Properties predicted by machine learning for possibly hypothetical materials (not calculations)

Bi3As2Te6 bilayer | ML-r2SCAN+rVV10 (remark: this method failed a lab check) | work of separation W_sep 0.35 J/m²
TaRuTe4 bilayer | ML-r2SCAN+rVV10 (remark: this method failed a lab check) | work of separation W_sep 0.36 J/m²